According to ML-r2SCAN, Sc5Zr3N8 (R-3m) has a phonon-limited resistivity at 300 K of 11.7 μΩ cm.

According to ML-HSE06, F at the Se position in Sb2TeSe2 (R3m) (remark: further charges may be stable) has a transition level above valence band (+1/0) of 0.67 eV.

At the ML-r2SCAN+rVV10 level, the (10-14) HfGeS3 surface (R3c) shows an ionization energy of 5.62 eV.

At the ML-r2SCAN level, Ra3Sc3AlMoN8 (P-1) shows an electronic permittivity of 6.32.

At the ML-r2SCAN+rVV10 level, Fm-3m Co2FeAl(111) on P-3m1 HfS2(0001) (remark: this method failed a lab check) shows a work of separation of 1.64 J/m².

At the ML-r2SCAN level, La3Cu4ScO8 (P63/mmc) shows a hole mass of 5.8 m_e.

At the ML-r2SCAN+rVV10 level, Se60As21Ga13Ag6 glass (remark: a learned potential made the glass) shows a Young's modulus of 22.3 GPa.

According to ML-r2SCAN+U, Li4Mn9Fe2GeO16 (P-4m2) has a mean electron effective mass of 0.46 m_e.

At the ML-r2SCAN+rVV10 level, Pnma Ru2Si(100) on Fm-3m NaBr(100) (remark: this method failed a lab check) shows a work of separation of 0.84 J/m².

According to ML-HSE06, CaV2SiO8 (P-1) has a static dielectric constant of 12.1.

At the ML-r2SCAN level, the (20-1) La3Pt2Al4 surface (C2/m) shows a work function of 2.88 eV.

According to ML-r2SCAN, BaCuAgSb2 (I-4m2) has a formation energy of -0.50 eV/atom.

According to ML-RPBE, the (010) Y12Lu4Ti4P15N5 surface (Immm) has an adsorption energy of H by RPBE of -0.13 eV.

At the ML model of a dielectric-dependent hybrid with spin–orbit coupling level, the junction between BaTiO3 and SrSnxGe1−xO3 (x = 0.5), pseudomorphic on SrTiO3(001) (remark: this method failed a lab check) shows a hole barrier from the first layer into the second of 0.72 eV.

According to ML-r2SCAN with HSE06 band edges, a Sc5Sn3/InGaAs2(001) Schottky contact (remark: this method failed a lab check) has an electron barrier of -0.26 eV.

At the ML-r2SCAN+U level, Rb4CdNi4F16 (Cm) (T/K = 300) shows an isotopically pure lattice thermal conductivity of 1.10 W/(m K).